CrCu in I-4m2, #119
functional: ML-r2SCAN meta-GGA
average acoustic velocity: 3.38 km s⁻¹

O10PuTh4 in I4/m, #87
functional: ML-r²SCAN shifted to the HSE06 gap
ideal solar cell efficiency η (thickness L = 0.5 μm, direct absorption): 0.6 %

Ca2Se4Zr in Pbam, #55
functional: ML-r2SCAN meta-GGA
estimated direct band gap deformation potential ∂E_g,dir/∂ln V: 2.46 eV

LaP2Rh2Sr in P6_3/mmc, #194
functional: ML-r2SCAN meta-GGA
elastic stiffness C44: 35.6 GPa